Surrogate-model predictions

Im-3m Na(110) on P3121 IrGe4(10-11) / estimated r2SCAN+rVV10 / ideal work of separation (W_sep): 1.2 J/m²
Pm-3m ThTe(111) on P3221 SiO2(10-10) / estimated r2SCAN+rVV10 (remark: this method failed a lab check: work of separation) / ideal work of separation (W_sep): 3.2 J/m²
Pd(111) deposited on YVO₄(110) (zircon type) / estimated r2SCAN+rVV10 (remark: this method failed a lab check: a work of adhesion's change between two substrates) / separation work: 0.9 J/m²
I4/mcm Ta2B(101) on I-42d CuBS2(103) / estimated r2SCAN+rVV10 (remark: this method failed a lab check: work of separation) / ideal work of separation (W_sep): 3.2 J/m²
LaCu₂(101̄1) (P6/mmm) covered by Ti(0001) (P6₃/mmc) / estimated r2SCAN+rVV10 / ideal work of separation (W_sep): 2.9 J/m²
ZrGe(001) (Pnma) covered by NiAs(101̄0) (P6₃/mmc) / estimated r2SCAN+rVV10 / ideal work of separation (W_sep): 1.6 J/m²
Mo₂N(001) (I4₁/amd) covered by Cu₃Sn(001) (Pmmn) / estimated r2SCAN+rVV10 / ideal work of separation (W_sep): 2.5 J/m²
BiAlO₃(112̄0) (R3c) covered by AlSb(110) (F4̄3m) / estimated r2SCAN+rVV10 / ideal work of separation (W_sep): 1.5 J/m²
C(111) (Fd3̄m) covered by TiB₂(101̄2) (P6/mmm) / estimated r2SCAN+rVV10 (remark: this method failed a lab check: work of separation) / ideal work of separation (W_sep): 5.5 J/m²
LaRh₂(111) (Fd3̄m) covered by Ta₂N(112̄1̄) (P3̄1m) / estimated r2SCAN+rVV10 / ideal work of separation (W_sep): 3 J/m²
AgTaF₆(001) (P4₂/mcm) covered by Pd₂Ge(101̄0) (P6̄2m) / estimated r2SCAN+rVV10 (remark: this method failed a lab check: work of separation) / ideal work of separation (W_sep): 1 J/m²
BiOF(001) (P4/nmm) covered by Cu₃TaS₄(110) (P4̄3m) / estimated r2SCAN+rVV10 / ideal work of separation (W_sep): 0.5 J/m²
MoN(112̄0) (P6₃mc) covered by Hf₃Ge₂(110) (P4/mbm) / estimated r2SCAN+rVV10 / ideal work of separation (W_sep): 4 J/m²
Pnnm In4Se3(010) on P-4m2 InGaAs2(100) [zincblende (110)] / estimated r2SCAN+rVV10 / ideal work of separation (W_sep): 0.5 J/m²
I4/mcm Co2B(211) on Fd-3m LaPt2(111) / estimated r2SCAN+rVV10 / ideal work of separation (W_sep): 3.2 J/m²
Fm-3m Au(111) on R-3m NaErS2(0001) / estimated r2SCAN+rVV10 (remark: this method failed a lab check: work of separation) / ideal work of separation (W_sep): 0.5 J/m²